Learned estimates of DFT results

Formula  Space group  Theory  Remark  Estimated band gap Eg [eV]
KSnOF3  P-1, No. 2  ML-HSE06  -  4.76
AlGe3N5  P6_3/m, No. 176  ML-GW (G₀W₀@r2SCAN)  -  3.97
TiFKN4O  P2_1/c, No. 14  ML-HSE06  -  3.38
Sr2CaSi6Se10O5  Cmce, No. 64  ML-HSE06  -  3.63
Pt3Se4  Pm-3m, No. 221  ML-HSE06  -  0.00
Ac2HoCo3Sb3H3  P-1, No. 2  ML-HSE06  4f levels left out  0.17
AgAl2F7  P-1, No. 2  ML-HSE06  -  5.03
ordered Mg0.5Cd0.5SnAs2  I-4, No. 82  ML-GW (G₀W₀@r2SCAN)  -  0.83
C14H10Cl2Cu2N4  P2_1/c, No. 14  ML-HSE06  -  1.92
SrCa2Hf6Sn3O18  P1  ML-G0W0 with spin-orbit coupling  -  3.91
NaRb11Sb12F72  C2/m, No. 12  ML-HSE06  -  7.05
Cs2CaSiO4  I-4, No. 82  ML-HSE06  -  5.46
Zn15LaHf15AsO48  P1  ML-HSE06  -  4.14
NaRhOsO4  Imma, No. 74  ML-HSE06  -  1.83
Mg2SiSb2Te  I-4m2, No. 119  ML-HSE06  -  1.00
FeRuSe4  P2_1/c, No. 14  ML-HSE06  -  1.28
Y3HoGe6Sb2Te15  P-1, No. 2  ML-DD-RSH-CAM with spin-orbit coupling  4f levels left out  0.94
TlV2Cl6  C2/m, No. 12  ML-HSE06  -  0.14
AlBr2F  Immm  ML-HSE06  -  5.24
PrSeI  Pmmn  ML-HSE06+D3  4f levels left out  3.08
ScPS4  P-1, No. 2  ML-HSE06  -  2.75
Ba3Y4O9  R3, No. 146  ML-HSE06  -  4.99
ordered SbBr0.2Cl0.8  I4/m, No. 87  ML-HSE06  -  1.23
Cs6IBr5  C2/m, No. 12  ML-HSE06  -  5.28
RuInSi2P5  P1, No. 1  ML-HSE06  -  1.58
SrCa2MoN4  C2/c, No. 15  ML-DD-r2SCANH with spin-orbit coupling  -  3.74
Rb5AuO2(CO3)  Pmm2  ML-HSE06  -  2.39
Mn7VSi16O40  P1, No. 1  ML-HSE06  -  3.08
Zr3CrN6  Cmc2_1, No. 36  ML-HSE06  -  1.95
CeSeBr6  P-31m, No. 162  ML-HSE06  -  1.90
Ba2Ge3BiAsO9  R-3  ML-G0W0 with spin-orbit coupling  -  4.10
Li3Ca2NbN4  Pnnm, No. 58  ML-HSE06  -  3.62